Estimates from a network trained on simulations for materials that may not exist.

| crystal | space group | theory | predicted bandgap [eV] |
|---|---|---|---|
| Ag1 Cu1 F12 K4 Si1 | P1 | ML-HSE06 | 2.51 |